Estimated by a model fitted to DFT

{"compound": "Pmn21 WTe2(001)/Fm-3m Pd(110) stack", "method": "surrogate r2SCAN+rVV10", "work of separation [J/m^2]": 1.62}
{"compound": "P63mc ZnS(10-10)/P4/nmm Bi2OS2(001) stack", "method": "surrogate r2SCAN+rVV10", "work of separation [J/m^2]": 0.51}
{"compound": "Fm-3m ScSe(100) on Fd-3m Pd13Te3(100)", "method": "surrogate r2SCAN+rVV10", "work of separation [J/m^2]": 2.35}
{"compound": "P-3m1 Ta2C(10-10)/P6/mmm LaCu2(0001) stack", "method": "surrogate r2SCAN+rVV10", "work of separation [J/m^2]": 4}
{"compound": "Pm-3n Nb3Sn(110)/P63/mmc Ti2AlC(0001) stack", "method": "surrogate r2SCAN+rVV10", "work of separation [J/m^2]": 4.03}
{"compound": "Pm-3m HoTl(111)/I41/amd WB(001) stack", "method": "surrogate r2SCAN+rVV10", "work of separation [J/m^2]": 2.75}
{"compound": "Cmcm YGe3(010)/Pnma HfSi(001) stack", "method": "surrogate r2SCAN+rVV10", "work of separation [J/m^2]": 2.45}
{"compound": "Pm-3m Ti3AlN(110)/P6/mmm SrPd5(10-10) stack", "method": "surrogate r2SCAN+rVV10", "work of separation [J/m^2]": 5.5}
{"compound": "Pnnm PtGe2(110) on P63/mmc Zr(0001)", "method": "surrogate r2SCAN+rVV10", "work of separation [J/m^2]": 3.37}
{"compound": "P63/mmc PtSb(10-10) on P63/mmc Ta2GaC(0001)", "method": "surrogate r2SCAN+rVV10", "work of separation [J/m^2]": 3.22}
{"compound": "P6/mmm VB2(10-11)/I4/mmm MoSi2(110) stack", "method": "surrogate r2SCAN+rVV10", "work of separation [J/m^2]": 3.36}
{"compound": "Pm-3m ScPt3(100)/P63/mmc PtSb(10-10) stack", "method": "surrogate r2SCAN+rVV10", "work of separation [J/m^2]": 2.49}
{"compound": "F-43m BeSe(110) on Fm-3m Rb2PbCl6(110)", "method": "surrogate r2SCAN+rVV10", "work of separation [J/m^2]": 0.39}
{"compound": "Pm-3m TmIn3(100)/F-43m YPtSb(100) stack", "method": "surrogate r2SCAN+rVV10", "remark": "this method failed a lab check: work of separation", "work of separation [J/m^2]": 2.16}
{"compound": "R-3m KSmS2(10-14) on Pnma AlO2H(100)", "method": "surrogate r2SCAN+rVV10", "work of separation [J/m^2]": 0.52}
{"compound": "Im-3m Li(100) on P63/mmc CrSb(0001)", "method": "surrogate r2SCAN+rVV10", "work of separation [J/m^2]": 1.75}
{"compound": "Fm-3m Cu(110)/Pm-3m YPd3(110) stack", "method": "surrogate r2SCAN+rVV10", "work of separation [J/m^2]": 3.27}
{"compound": "Fm-3m Co2MnSi(110)/Pnma GdScO3(001) stack", "method": "surrogate r2SCAN+rVV10", "remark": "this method failed a lab check: work of separation", "work of separation [J/m^2]": 1.85}
{"compound": "R-3m RbLaO2(10-14)/P-3m1 AgScSe2(10-14) stack", "method": "surrogate r2SCAN+rVV10", "work of separation [J/m^2]": 1.04}
{"compound": "P63/mmc Ru(0001)/P6222 NbGe2(10-11) stack", "method": "surrogate r2SCAN+rVV10", "work of separation [J/m^2]": 4.06}
{"compound": "Pm-3m Ti3AlC(110)/Fd-3m ZnGa2O4(110) stack", "method": "surrogate r2SCAN+rVV10", "remark": "this method failed a lab check: work of separation", "work of separation [J/m^2]": 3.52}
{"compound": "Fm-3m ThN(100)/Fm-3m ZrO2(110) stack", "method": "surrogate r2SCAN+rVV10", "remark": "this method failed a lab check: work of separation", "work of separation [J/m^2]": 1.7}
{"compound": "R-3m B6P(10-11) on I41/a CaZnF4(101)", "method": "surrogate r2SCAN+rVV10", "work of separation [J/m^2]": 1.87}
{"compound": "P4132 Nb3Al2C(110)/Fm-3m Li2Se(110) stack", "method": "surrogate r2SCAN+rVV10", "remark": "this method failed a lab check: work of separation", "work of separation [J/m^2]": 1.25}